Crystal & Theory & Remark & Young's modulus [GPa] \\
\hline
amorphous Ti0.45Zr0.36Al0.19O1.905 & ML-r2SCAN+rVV10 & a learned potential made the glass & 135 \\
amorphous In25Ge26Te49 & ML-r2SCAN+rVV10 & a learned potential made the glass & 30.6 \\
amorphous In53Mg36Ga11 oxide & ML-r2SCAN+rVV10 & a learned potential made the glass & 115 \\
amorphous Sb0.47Te0.53 & ML-r2SCAN+rVV10 & a learned potential made the glass & 21.3 \\
amorphous Sn41In35Si24 oxide & ML-r2SCAN+rVV10 & a learned potential made the glass & 103 \\
amorphous In0.67Sn0.26Hf0.07O1.665 & ML-r2SCAN+rVV10 & a learned potential made the glass & 115 \\
amorphous Sn0.42In0.24Nb0.22Zn0.12O1.87 & ML-r2SCAN+rVV10 & a learned potential made the glass & 109 \\
amorphous Ti0.71La0.22Nb0.07O1.925 & ML-r2SCAN+rVV10 & a learned potential made the glass & 108 \\
amorphous Ge0.41Te0.25S0.34 & ML-r2SCAN+rVV10 & a learned potential made the glass & 24.9 \\
amorphous Ni0.68B0.32 & ML-r2SCAN & a learned potential made the glass; the modulus is about 15% above a fully relaxed glass's & 154 \\
amorphous C31H69 at 2.086 g/cm³ & ML-r2SCAN+rVV10 & a learned potential made the glass & 178 \\
amorphous Ni0.52Zr0.2C0.28 & ML-r2SCAN & a learned potential made the glass; the modulus is about 15% above a fully relaxed glass's & 141 \\
amorphous Si–N (38 at.% Si and 62 at.% N, ρ = 2.617 g/cm³) & ML-r2SCAN+rVV10 & a learned potential made the glass & 209 \\
amorphous Zr0.41La0.38Al0.21O1.705 & ML-r2SCAN+rVV10 & a learned potential made the glass & 108 \\
amorphous Ge0.11Sb0.05Te0.73Se0.11 & ML-r2SCAN+rVV10 & a learned potential made the glass & 18.9 \\
amorphous SiZrCaOxNy (Si:Zr:Ca = 62:23:15, O:N = 45:55) & ML-r2SCAN+rVV10 & a learned potential made the glass & 137 \\